Output of a DFT surrogate for materials that may not exist:

Within ML-r2SCAN, La4Pd3Si (space group Im-3m) is found to have a crystal binding energy relative to isolated atoms of 4.84 eV per atom.
Al2Rh3S (space group I4/mmm) was studied in ML-r2SCAN, where its crystal binding energy relative to isolated atoms equals 5.18 eV per atom.